A fitted model's guesses for materials that may not exist (not first-principles results)

When the (201) surface of YAuGe (Pnma) is calculated with ML-DFT (r2SCAN), the adsorption energy of N by r2SCAN is -0.58 eV.

When the (310) surface of CuRu4 (I4/m) is calculated with ML-DFT (r2SCAN), the adsorption energy of H2O by r2SCAN is -0.58 eV.

When the (031) orthorhombic HfTaWB₂ surface (Amm2) is calculated with ML-DFT (r2SCAN), the adsorption energy of CO by r2SCAN is -2.82 eV.

When the (100) surface of Fe6Co16As7 (I4/mmm) is calculated with ML-RPBE, the adsorption energy of H by RPBE is -0.59 eV.

When the (001) tetragonal Ho₂Ta₂C₃ surface (P4/nmm) is calculated with ML-DFT (r2SCAN), the adsorption energy of S by r2SCAN is -3.63 eV.

When the (100) orthorhombic Co₂GaB surface (Cmcm) is calculated with ML-RPBE, the adsorption energy of N by RPBE is 0.06 eV.

We ran ML-RPBE on the (111) tetragonal V₅RhPd₄ surface (P4/mmm) and found that its adsorption energy of OH by RPBE is -1.39 eV.

We ran ML-BEEF-vdW, on RPBE's structures on the (101) tetragonal ScV₂Zn₄ surface (I4/mmm) and found that its adsorption energy of H by BEEF-vdW is -0.55 eV.

We ran an ML model of the study of adsorption in HSE06 (starting from r²SCAN's structures) on the (010) surface of Sc3InCoNi3N8 (Cmmm) and found that its adsorption energy of Cl by HSE06 is -0.52 eV.

We ran ML-RPBE on the (150) surface of Y2ZnO (Cmcm) and found that its adsorption energy of OH by RPBE is -2.04 eV.

When the (100) tetragonal Lu₅ScMn₁₂N₁₃ surface (P4mm) is calculated with an ML model of the study of adsorption in HSE06 (starting from r²SCAN's structures), the adsorption energy of H by HSE06 is -0.78 eV.

We ran ML-BEEF-vdW, on RPBE's structures on the (100) tetragonal YZn₂Al₂ surface (I4/mmm) and found that its adsorption energy of H by BEEF-vdW is -0.33 eV.